crystal	symmetry	system	theory	result
Rb4Ca3F10	I4/mmm	(001) surface	ML-r²SCAN	ionization potential 6.9 eV
monoclinic Ba2SnS4	P21/m, no. 11	neutral point defect V_S, sulfur chemical potential at its upper limit	ML-r²SCAN	formation energy 1.5 eV